Estimated by a model fitted to DFT

HfSiO4 (I41/amd), single Mn atom replacing Hf adjacent to substitutional P on the Si site
functional: ML-predicted HSE06
remark: shallow levels aren't counted
transition level above valence band (-4/-5): 7.17 eV

Hf0.5Zr0.5O2 in hafnia's polar orthorhombic form, with Hf and Zr in alternate (001) planes, Ta substituting for Hf and an interstitial Li atom on neighbouring sites
functional: estimated HSE06
remark: shallow levels aren't counted
-3/-4 thermodynamic level (from VBM): 5.39 eV

diamond cubic Si, Cu at an interstitial site with Bi occupying one Si site as its nearest neighbour
functional: ML-predicted HSE06
remark: shallow levels aren't counted
+2/+1 ionization level above the VBM: 0.62 eV

alpha-quartz SiO2 (P3221), Sc_Si substitution paired with an extra, interstitial Fe atom
functional: ML-predicted HSE06
remark: shallow levels aren't counted
transition level for 0/-1 relative to the VBM: 5.41 eV

wurtzite AlN (P63mc), P_Al-Sc_Al complex
functional: ML-predicted HSE06
remark: shallow levels aren't counted
0/-2 charge-state transition energy above the VBM: 4.88 eV

quartz-type GeO2, nearest-neighbor pair of a S_O substitution and C substituting for O
functional: estimated HSE06
remark: shallow levels aren't counted
ε(+4/+3) above the valence band maximum: 0.47 eV

monoclinic HfO2, nearest-neighbor pair of a Co atom at an interstitial site and substitutional F on the O sublattice
functional: estimated HSE06
remark: shallow levels aren't counted
transition level above valence band (+3/+2): 2.48 eV

bixbyite In2O3 (Ia-3), Te on O's site next to a vacancy of O
functional: ML-predicted HSE06
remark: shallow levels aren't counted
transition level above valence band (+6/+4): 0.24 eV